Machine-learning estimates for materials that may not exist (not calculations):

crystal; symmetry; theory; work function [eV]
(21-30) K2 Mg1 Sn1 surface; P63/m; ML-DFT (PBEsol); 2.18